Estimated by a model fitted to DFT

1. NaYS2(0001)/Y2Si2O7(110): ML-predicted r2SCAN+rVV10 W_sep 0.66 J/m²
2. trigonal La2O3(0001)/Ga2Se3(010): ML-predicted r2SCAN+rVV10 W_sep 0.75 J/m²
3. P42/mnm TaO2(101) on Immm Nb3B4(001): ML-predicted r2SCAN+rVV10 W_sep 3.02 J/m²
4. V2C(010)/MnPt(110): ML-predicted r2SCAN+rVV10 W_sep 3.95 J/m²